Cs2Ir4U6S17 (P2/c, No. 13) was studied in ML-DFT-r2SCAN, where its hole effective mass equals 6.2 m0.